Crystal & Functional & Remark & Work of adhesion (limited to the metal's work of cohesion) [J m-2] \\
\hline
Ag(111) on WC-ended W2C(110) (ζ-Fe2N structure) & ML-r2SCAN+rVV10 & this method failed a lab check & 2.44 \\
TiN(001) on V2C(111) (ζ-Fe2N structure) & ML-r2SCAN+rVV10 & this method failed a lab check & 3.07 \\
Ta (110)/CaO (110) interface & ML-r2SCAN+rVV10 & this method failed a lab check & 2.17 \\
Ir(111) on Al-ended AlB2(10−14) (aluminium diboride structure) & ML-r2SCAN+rVV10 & this method failed a lab check & 3.89 \\
Ir (111)/YF3 (001) interface & ML-r2SCAN+rVV10 & this method failed a lab check & 0.69 \\
CuPd(110) on ZrO2-ended BaZrO3(001) (cubic perovskite structure) & ML-r2SCAN+rVV10 & this method failed a lab check & 1.37 \\
Tl (0001)/TaC (110) interface & ML-r2SCAN+rVV10 & this method failed a lab check & 0.91 \\
Ca(111) on Mo2N(100) (anti-anatase structure) & ML-r2SCAN+rVV10 & this method failed a lab check & 1.11 \\
Rh(111) on TiB(210) (FeB structure) & ML-r2SCAN+rVV10 & this method failed a lab check & 5.3 \\
Mo (110)/B-terminated VB2 (0001) interface & ML-r2SCAN+rVV10 & this method failed a lab check & 5.8 \\
Cu3Au (111)/baddeleyite-structured HfO2 (111) interface & ML-r2SCAN+rVV10 & this method failed a lab check & 0.89 \\
In (101)/SrO (001) interface & ML-r2SCAN+rVV10 & this method failed a lab check & 0.71 \\
CuPd (110)/WSi2 (110) interface & ML-r2SCAN+rVV10 & this method failed a lab check & 3.84 \\
Pt (111)/WB (112) interface & ML-r2SCAN+rVV10 & this method failed a lab check & 4.28 \\
Pt (111)/NbN (001) interface & ML-r2SCAN+rVV10 & this method failed a lab check & 3.50 \\
Al(001) on TaN-ended Ta2N(11−21) (ε-Fe2N structure) & ML-r2SCAN+rVV10 & this method failed a lab check & 2.37 \\
Pb (111)/V2O5 (001) interface & ML-r2SCAN+rVV10 & this method failed a lab check & 0.62 \\
Ga (010)/IrO2 (101) interface & ML-r2SCAN+rVV10 & this method failed a lab check & 2.39 \\
Ni (001)/TiB (210) interface & ML-r2SCAN+rVV10 & this method failed a lab check & 5.0 \\
Cr (110)/Zr-terminated CaZrO3 (010) interface & ML-r2SCAN+rVV10 & this method failed a lab check & 1.94 \\
Tl (0001)/W-terminated WC (0001) interface & ML-r2SCAN+rVV10 & this method failed a lab check & 0.94 \\
Pb (111)/YAlO3 (100) interface & ML-r2SCAN+rVV10 & this method failed a lab check & 0.57 \\
Pt3Sn(111) on CaTiO3(001) (orthorhombic perovskite structure) & ML-r2SCAN+rVV10 & this method failed a lab check & 0.92 \\
Rh (001)/IrSi (010) interface & ML-r2SCAN+rVV10 & this method failed a lab check & 4.90 \\
CuZn (110)/Pt2Si (112) interface & ML-r2SCAN+rVV10 & this method failed a lab check & 2.97 \\
Pd (001)/Al-terminated Ti2AlN (0001) interface & ML-r2SCAN+rVV10 & this method failed a lab check & 4.32 \\
Y (0001)/α-silicon nitride-structured Si3N4 (10−10) interface & ML-r2SCAN+rVV10 & this method failed a lab check & 2.51 \\
Ru (0001)/GaN (11−20) interface & ML-r2SCAN+rVV10 & this method failed a lab check & 2.40 \\
Ni (111)/TiB (101) interface & ML-r2SCAN+rVV10 & this method failed a lab check & 4.39 \\
Al3Sc (111)/Pt2Si (112) interface & ML-r2SCAN+rVV10 & this method failed a lab check & 3.09 \\
V(110) on Sc-ended ScB2(0001) (aluminium diboride structure) & ML-r2SCAN+rVV10 & this method failed a lab check & 3.65 \\
Cu(111) on AlF3(01−12) (rhombohedral trifluoride structure) & ML-r2SCAN+rVV10 & this method failed a lab check & 0.373 \\